Predictions of a model fitted to DFT for known or invented materials (not calculations):

Calculations on Ra2ScCu3O7 [Pmmm] with ML-hybrid DFT (HSE06) yield a predicted energy gap of 0.00 eV.
With ML-r2SCAN+rVV10 with HSE06 band edges, we obtain for monolayer SnSe on Pb(111) (remark: this method failed a lab check) a φ_Bn of 0.59 eV.
Calculations on a (100) slab of Ba4Mn2TaSbO11F [Cmc21] with ML-DFT (r2SCAN) yield an IP of 3.14 eV.
Calculations on a (10-10) slab of sodium fluoride [P63mc] with ML-DFT (r2SCAN) yield an IP of 6.96 eV.
Calculations on a triiron aluminide (110)/hexagonal boron nitride (0001) Schottky contact with ML-r2SCAN+rVV10 with HSE06 band edges (remark: this method failed a lab check) yield a φ_Bn of 2.67 eV.
Calculations on RbSnGeSiP3 [C2/m] with ML-r2SCAN+rVV10 yield a G-modulus of 14.0 GPa.
With ML-DFT (r2SCAN), we obtain for C32H26N2 [P-1] a clamped-ion permittivity ε_∞ computed with the r2SCAN functional of 3.13.
Calculations on a Zr2N2S (0001)/barium zirconate (100) stack with ML-r2SCAN+rVV10 with HSE06 band edges yield a valence band lineup (Zr2N2S measured from BaZrO3) of 1.91 eV.
With ML-HSE06 + SOC, we obtain for GaAsSb (68.75% Sb)/InAlP (62.5% In) grown on In0.875Al0.125P(001) (remark: this method failed a lab check) a valence band lineup (GaAs0.3125Sb0.6875 measured from In0.625Al0.375P) of 1.20 eV.
With ML-DFT (r2SCAN), we obtain for CsNaOsO4 [I-4] a bulk modulus B of 22.1 GPa.
With ML-r2SCAN+rVV10, we obtain for KCrIn2SeS6 [C2] an effective mass of holes of 2.54 m0.
With ML-DFT (r2SCAN), we obtain for a (10-1) slab of SnHg(PO4)2 [P21/m] (from the bulk band edges) an IP of 8.30 eV.